Surrogate-model predictions

{"formula": "SiC", "sg": "F-43m, cubic", "case": "migration of the Sc_Si–V_Si pair, 3C, singly negative", "xc": "ML-estimated r2SCAN", "migration barrier [eV]": 4.39}
{"formula": "monoclinic HfO2", "sg": "P21/c, monoclinic", "case": "F–C complex (FO–CHf)", "xc": "estimated HSE06", "binding energy (positive if they attract) (C_Hf(+2) + F_O(+1) → C_Hf–F_O(+3)) [eV]": 0.38}